Ca2CoPaO6 (P2_1/m, No. 11) | ML-DFT-HSE06 | predicted band gap 2.98 eV